According to ML-r2SCAN+U, the Sr₃Ca₅Mn₈O₂₄ (010) surface (Pmc2₁) has an E_vac − E_VBM of 6.24 eV.